Surrogate-model predictions

At the surrogate r2SCAN+rVV10 level, the B-terminated ScB2(0001)/Sb(0001) interface (remark: this method has passed no lab check, and failed one on pairs that react) shows a work of separation of 1.44 J/m².

At the surrogate r2SCAN+rVV10 level, the Al-terminated Ta2AlC(0001)/Sb(0001) interface (remark: this method has passed no lab check, and failed one on pairs that react) shows a work of separation of 1.09 J/m².

According to surrogate r2SCAN+rVV10, P213 PtAl(111) on top of P42/nmc Nb4O5(201) has a work of separation of 2.28 J/m².

At the surrogate r2SCAN+rVV10 level, R-3 ZnSnF6(01-12) on P-43m Cu3VS4(110) shows a work of separation of 0.47 J/m².

According to surrogate r2SCAN+rVV10, Fm-3m TiC(100) on Im-3 IrAs3(100) (remark: this method failed a lab check: work of separation) has a work of separation of 1.53 J/m².

At the surrogate r2SCAN+rVV10 level, Fm-3m RbBr(110) on top of P3121 GaAsO4(01-12) shows a work of separation of 0.68 J/m².

At the surrogate r2SCAN+rVV10 level, I4/mcm Zr2Ni(110) on top of P-3m1 CaO2H2(0001) (remark: this method failed a lab check: work of separation) shows a work of separation of 1.15 J/m².

According to surrogate r2SCAN+rVV10, RuAl(110) on B-ended Mo2B(001) (CuAl2 structure) (remark: this method has passed no lab check, and failed one on pairs that react) has a work of separation of 4.48 J/m².

According to surrogate r2SCAN+rVV10, Pm-3m ZrRu(111) on I4/mmm NbPd3(101) has a work of separation of 5.08 J/m².

According to surrogate r2SCAN+rVV10, P63/mmc Zn(0001) on Fddd Ag2SO4(001) (remark: this method failed a lab check: work of separation) has a work of separation of 0.86 J/m².

According to surrogate r2SCAN+rVV10, Pm-3m LaMg(110) on Fd-3m ZnAl2O4(110) (remark: this method failed a lab check: work of separation) has a work of separation of 2.09 J/m².

At the surrogate r2SCAN+rVV10 level, Fm-3m RbF(100) on top of P4/nmm PbBrF(001) shows a work of separation of 0.16 J/m².

According to surrogate r2SCAN+rVV10, R-3c FeBO3(10-11) on Pnma SrCaSn(100) has a work of separation of 2.09 J/m².

At the surrogate r2SCAN+rVV10 level, P-31m Ta2N(11-2-1) on top of I41/amd Sn(100) shows a work of separation of 2.41 J/m².

At the surrogate r2SCAN+rVV10 level, the tungsten carbide-structured TaN(10−10)/Ta(110) interface (remark: this method has passed no lab check, and failed one on pairs that react) shows a work of separation of 4.15 J/m².

According to surrogate r2SCAN+rVV10, Cmcm ScGe(010) on top of P4mm PbTiO3(210) (remark: this method failed a lab check: work of separation) has a work of separation of 2.11 J/m².